Machine-learning estimates for known or invented materials

When Ni2FePd (I4/mmm) is calculated with ML-DFT (r2SCAN), the intraband plasma frequency is 6.33 eV.
When Ba2Mn(PO4)2 (P312) is calculated with ML-DFT (r2SCAN) (remark: without LO-TO splitting), the highest optical phonon frequency at Γ is 1079 1/cm.
When Pt2Au4In (I4/mmm) is calculated with ML-DFT (r2SCAN), the rigidity modulus is 33.3 GPa.
We ran ML-DFT (r2SCAN) on triclinic NiPt12O16 (P-1) and found that its intraband plasma frequency is 3.11 eV.
We ran ML-r²SCAN+rVV10 with HSE06 band edges on the hexagonal Mg(0001)/trigonal TiS2(0001) contact (remark: this method failed a lab check) and found that its electron barrier height is 0.23 eV.
We ran ML-r²SCAN with HSE06 band edges on ScPd2Ga in contact with ZnO(0001) (remark: this method failed a lab check) and found that its electron barrier height is -0.75 eV.
We ran ML-r²SCAN, from the Fermi surface on tetragonal ScYAg (I4/mmm) and found that its average unscreened plasma frequency is 3.09 eV.
We ran ML-DFT (r2SCAN) on a dilute Co solute in In (Fm-3m) and found that its heat of solution ΔH_sol from the pure element is 1.42 eV.
When Y2Te2O7 (P2/c) is calculated with ML-r²SCANh, the enthalpy of formation is -2.40 eV per atom.
When amorphous arsenic-antimony-sulfur (27 at.% As, 10 at.% Sb and 63 at.% S) is calculated with ML-r²SCAN+D3 (remark: a learned potential made the glass), the predicted band gap excluding tail states is 1.97 eV.
When monoclinic Ca2GaGeN (P2_1/m) is calculated with ML-hybrid DFT (HSE06), the predicted bandgap is 0.39 eV.
We ran ML-r²SCAN+rVV10 with HSE06 band edges on the trigonal ZrS2(0001)/cubic MgSe(100) interface and found that its valence band offset of ZrS2 with respect to MgSe is -1.27 eV.
We ran ML-r²SCAN+rVV10 with HSE06 band edges on Pmc21 InGaN2(110) [wurtzite (10-10)] on P-421m AgYTe2(001), fit 2 and found that its valence band offset of InGaN2 with respect to AgYTe2 is -1.17 eV.
We ran ML-DFT (r2SCAN) on Rb6PoO6 (R-3) and found that its low-frequency dielectric constant is 9.1.
When a two-layer Nb3RhSe8 slab is calculated with ML-r²SCAN+rVV10 (remark: this method failed a lab check), the work of adhesion (Wad) is 0.356 J m⁻².
When the Hg0.6875Zn0.3125Se0.0625Te0.9375/CdTe heterojunction (substrate: CdTe(001)) is calculated with ML-HSE06 with spin–orbit coupling (remark: this method failed a lab check), the valence band offset of Hg0.6875Zn0.3125Se0.0625Te0.9375 with respect to CdTe is 0.38 eV.
When orthorhombic LiCrHfS4 (Imma) is calculated with ML-DFT (r2SCAN), the incompressibility is 63 GPa.
We ran ML-r²SCAN+rVV10 on Imma Ca3GeO(110) on Fm-3m KH(110) (remark: this method failed a lab check) and found that its ideal work of separation (W_sep) is 0.82 J m⁻².
When monoclinic CaZn31O16S16(11-1) surface (C2) is calculated with ML-DFT (r2SCAN), the E_surf is 0.68 J m⁻².
When orthorhombic PN4H8Br (Pbcn) is calculated with ML-r²SCAN+rVV10, the enthalpy of formation is -0.53 eV per atom.
We ran ML-r²SCAN+rVV10 on tetragonal K4RhSbCl12 (P4/mmm) and found that its mh* is 3.05 mₑ.
We ran ML-DFT (r2SCAN) on tetragonal Er2Mg3FeB4C2 (I4/mmm) and found that its intraband plasma frequency is 2.74 eV.
We ran ML-hybrid DFT (HSE06) on Ba5PuTl4S13 (C2) and found that its predicted bandgap is 1.33 eV.
We ran ML-r²SCAN+rVV10 on tetragonal praseodymium oxychloride (PrOCl) (P4/nmm) (remark: without LO-TO splitting) and found that its highest optical phonon frequency at Γ is 487 1/cm.